Surrogate-model predictions

- Na2Se (111) (Fm-3m)/BaMgF4 (010) (Cmc21) stack: ML-r2SCAN+rVV10 work of separation 0.5 J/m²
- Cr3Si (100) (Pm-3n)/Ca4Sb2O (001) (I4/mmm) stack: ML-r2SCAN+rVV10 (remark: this method failed a lab check: work of separation) work of separation 1.91 J/m²
- MnPS3 (001) (C2/m)/Ge4As2Te7 (0001) (R-3m) stack: ML-r2SCAN+rVV10 work of separation 0.23 J/m²
- LuMg (111) (Pm-3m)/Cu3Sn (100) (Pmmn) stack: ML-r2SCAN+rVV10 work of separation 2.49 J/m²
- Fm-3m ThGe(100) on Fm-3m ZrO2(111): ML-r2SCAN+rVV10 (remark: this method failed a lab check: work of separation) work of separation 1.12 J/m²
- Os(0001) on Ta-ended Ta2AlC(0001) (211 MAX structure): ML-r2SCAN+rVV10 (remark: this method has passed no lab check, and failed one on pairs that react) work of separation 6.06 J/m²
- Bi2Ir2O7 (111) (Fd-3m)/HfO2 (111) (Fm-3m) stack: ML-r2SCAN+rVV10 (remark: this method failed a lab check: work of separation) work of separation 2.39 J/m²
- ZrO2 (110) (Fm-3m)/LiZnP (110) (F-43m) stack: ML-r2SCAN+rVV10 work of separation 1.11 J/m²
- AuSn4 (110) (Ccce)/FeCo (110) (Pm-3m) stack: ML-r2SCAN+rVV10 work of separation 2.73 J/m²
- Rh2P (110) (Fm-3m)/Ag (110) (Fm-3m) stack: ML-r2SCAN+rVV10 work of separation 2.13 J/m²
- Pm-3m HfRu(110) on P63/mmc Tl(10-11): ML-r2SCAN+rVV10 work of separation 2.03 J/m²
- W2C (101) (Pbcn)/Co (110) (Fm-3m) stack: ML-r2SCAN+rVV10 work of separation 5.04 J/m²